1. RbLa2Br7 in Cmmm, orthorhombic: ML-r2SCAN+rVV10 predicted band gap 3.49 eV
2. ThIr2In5 in Immm, orthorhombic: ML-DFT-r2SCAN predicted band gap 0.00 eV
3. Sr2CuAuAs2 in P-6m2, hexagonal: ML-DFT-r2SCAN predicted band gap 0.00 eV
4. Cs3Tl3MnCl8 in R-3m, rhombohedral: ML-r2SCAN+U+rVV10 predicted band gap 3.75 eV
5. CoCaAgZn in F-43m, cubic: ML-DFT-r2SCAN predicted band gap 0.00 eV
6. SrRh5 in P6/mmm: ML-DFT-PBEsol predicted band gap 0.00 eV
7. Zn2P2S6 in R-3: ML-r2SCAN+rVV10 predicted band gap 2.57 eV
8. Li2Ge5Te2As6O30 in P21/c, monoclinic: ML-r2SCAN+rVV10 predicted band gap 3.15 eV